Estimates from a network trained on simulations for materials that may not exist:

C2/c Ba2ZnO3(001) on P4mm BaTiO3(100), fit 2 was studied in ML-r²SCAN+rVV10 (remark: this method failed a lab check), where its ideal work of separation (W_sep) equals 2.38 J/m2.